Estimated by a model fitted to DFT

* CoGa(110) on top of copper niobium selenide (110): ML-estimated r2SCAN+rVV10 (remark: this method failed a lab check: work of separation) work of separation 1.07 J/m²